crystal	space group	system	theory	isotopically pure lattice thermal conductivity [W/(m K)]
Rb3Ni7Ge2P3S20	C2, monoclinic	300 K	ML-r²SCAN+rVV10	0.81
AgLuO2	R-3m, rhombohedral	300 K	ML-r²SCAN+rVV10	14.7